{"compound": "orthorhombic Zr5Si2Te2", "space_group": "Cmce", "system": "(001) surface plane", "method": "ML-DFT-PBEsol", "surface formation energy [J/m^2]": 1.07}
{"compound": "tetragonal Al2Rh3V", "space_group": "P4/mmm", "system": "(001) surface plane", "method": "ML-DFT-r2SCAN", "surface formation energy [J/m^2]": 2.51}